Estimated by a model fitted to DFT

1. Co$_2$Si(100) [Pnma] on top of MoP(10-10) [P-6m2]: ML-estimated r2SCAN+rVV10 work of separation 4.26 J/m²
2. Sr$_3$V$_2$O$_8$(0001) [R-3m] on top of GaS(0001) [P6$_3$/mmc]: ML-estimated r2SCAN+rVV10 work of separation 0.3 J/m²